Predictions of a model fitted to DFT (not simulated directly):

largely disordered CaMo on amorphous HfSiO4 / ML-DFT-r2SCAN (remark: a learned potential made the glass) / unrelaxed work of separation: 3.0 J m⁻²
BeLi₂GeS₄ (space group I4̄, tetragonal) / ML-DFT-r2SCAN / hole effective mass mh*: 0.9 m₀
Zn0.8125Cd0.1875S0.625Se0.375/ZnS0.4375Se0.5625 on GaAs(001) / ML-HSE06 with spin–orbit coupling (remark: this method failed a lab check) / conduction band lineup (ZnS₀.₄₃₇₅Se₀.₅₆₂₅ measured from Zn₀.₈₁₂₅Cd₀.₁₈₇₅S₀.₆₂₅Se₀.₃₇₅): 0.2 eV
melt-quenched amorphous Sn₀.₇₇Mg₀.₂₃O₁.₇₇ / ML-r2SCAN+rVV10 (remark: a learned potential made the glass) / E_form: -2.0 eV atom⁻¹
Pd₄Ir₂Ca₃ (space group C2/m, monoclinic) / ML-DFT-r2SCAN / shear modulus μ: 37 GPa
NiSrAs (space group P4₂22, tetragonal) / ML-DFT-r2SCAN / plasma frequency ωp: 2.1 eV
GaRh₂Fe₂BeUSi₃ (space group P4mm, tetragonal) / ML-DFT-PBEsol / shear modulus μ: 97 GPa
ScNbO4 (space group P2/c), W on Nb's site / ML-DFT-HSE06 (remark: further charges may be stable) / ε(1+/0) − Ev: 4.1 eV
Y₁₀BaO₂₀ (space group R3, rhombohedral), (112̄0)-oriented surface, from the bulk band edges / ML-r2SCAN+U / valence band maximum below the vacuum level: 4.4 eV
γ-AgI(110)/hexagonal MoSe₂(0001) interface / ML-r2SCAN+rVV10 (remark: this method failed a lab check) / W_sep: 0.2 J m⁻²
Cu(111) on Y2SiO5(−111) (X2 oxyorthosilicate structure) / ML-r2SCAN+rVV10 with HSE06 band edges / n-type Schottky barrier: 3.0 eV
Pd₆CuCoGa₄Zr₆ (space group P4/mmm, tetragonal) / ML-DFT-r2SCAN / plasma frequency ωp: 3.2 eV
film of Sb(0001) on corundum-structured Al₂O₃(011̄2) / ML-r2SCAN+rVV10 (remark: this method failed a lab check) / W_sep: 0.4 J m⁻²
amorphous 49.7SiO₂-10.5B₂O₃-19.9TiO₂-19.9HfO₂ (mol%) / ML-DFT-r2SCAN (remark: a learned potential made the glass) / DC dielectric constant: 7.3
GeTeSe (space group P2₁/m, monoclinic), (101̄)-oriented surface / ML-r2SCAN+rVV10 / work function φ: 4.9 eV
ZrPdLa₂S₅ (space group Cmc2₁, orthorhombic), (310)-oriented surface / an ML model of the study of adsorption in HSE06 (starting from r2SCAN's structures) / HSE06-calculated nitrogen adsorption energy ΔE_N: 0.9 eV